Approximate values from a learned model for known or invented materials (not calculations).

According to ML-HSE06 with spin–orbit coupling, the junction between InGaP (In content 50%) and InAlAs (In content 25%) grown on GaSb(001) (remark: this method failed a lab check) has a conduction band offset Ec(In0.25Al0.75As) − Ec(In0.5Ga0.5P) of 0.40 eV.
According to ML-r2SCAN meta-GGA, K2NaCaBr5 [Cmc21] has an ion-clamped dielectric constant (r²SCAN) of 2.72.
According to ML-r2SCAN meta-GGA, KTlLa4O4Te3 [#12] has a bulk elastic modulus of 38.9 GPa.
At the ML-HSE06 with spin–orbit coupling level, the junction between AlGaSb (Al content 56.25%) and GaAsSb (Sb content 81.25%) grown on MgS0.625Te0.375(110) (remark: this method failed a lab check) shows a conduction band offset Ec(GaAs0.1875Sb0.8125) − Ec(Al0.5625Ga0.4375Sb) of -0.25 eV.
At the ML-HSE06 hybrid DFT level, Ga-site Sn (Sn_Ga) in AlGa3N4 [#8] (remark: further charges may be stable) shows an E(+/0) - E_VBM of 3.67 eV.
According to ML-r2SCAN+rVV10 with HSE06 band edges, the Au(100)–ML α-In2Se3 (octahedral In down) interface (remark: this method failed a lab check) has a Schottky barrier to the conduction band of -0.44 eV.
At the ML-r2SCAN+rVV10 with HSE06 band edges level, S-site N (N_S) in P-phase copper(I) tetrathiomolybdate (remark: further charges may be stable) shows an acceptor ionization energy (0/−) of 0.87 eV.
At the ML-r2SCAN with HSE06 band edges level, RuZn3 on top of SiGe(001) (remark: this method failed a lab check) shows a Schottky barrier to the conduction band of 0.67 eV.
According to ML-r2SCAN+rVV10, hexagonal YSi2(10-10) grown on cubic Cu(111), lattice match 3 (remark: this method failed a lab check) has an interface separation energy of 2.71 J/m2.
At the ML-HSE06 hybrid DFT level, Ba-site Mn (Mn_Ba) in BaGeSiSe4 [#1] (remark: further charges may be stable) shows an acceptor ionization energy (0/−) of 1.88 eV.
According to ML-r2SCAN meta-GGA, Y5MgZn4Ga3Sn3 [#164] has a plasma frequency ωp of 2.66 eV.
At the ML model of a dielectric-dependent hybrid with spin–orbit coupling level, the junction between AgTa0.75Nb0.25O3 and BaSnO3 grown on CaSnO3(001) (remark: this method failed a lab check) shows a conduction band offset Ec(BaSnO3) − Ec(AgTa0.75Nb0.25O3) of -0.33 eV.